Surrogate-model predictions for known or invented materials

P-6m2 TaN(10-10) on I-42d CuInS2(101) by ML-r2SCAN+rVV10 (remark: this method failed a lab check) → work of separation W$_{sep}$ 0.62 J/m2
AgK2I3 (Pnma), (001) surface by ML-r2SCAN → surface formation energy 0.14 J/m2
Ga$_5$As$_3$S$_3$(001) surface (P2$_1$) by ML-r2SCAN+rVV10 → surface formation energy 0.72 J/m2
crystalline W$_3$BiN$_4$/amorphous HfO$_2$ stack by ML-r2SCAN (remark: a learned potential made the glass) → unrelaxed work of separation 1.07 J/m2
Sc3MgZn2 (P4/mmm) by ML-r2SCAN → bulk modulus B$_0$ 66 GPa
VCr$_5$Ga$_2$ (P-4m2) by ML-r2SCAN → formation energy from the elements -0.06 eV per atom
In2NbO5 (Pbcn), at 300 K by ML-r2SCAN → isotopically pure lattice thermal conductivity 3.3 W/(m·K)
ErAgS$_2$ (Pnma), Er self-interstitial (Er$_\text{i}$), in the growth that favours it most by ML-r2SCAN with HSE06 band edges (remark: further charges may be stable) → E$_{form}$ (E$_F$ at midgap) 3.56 eV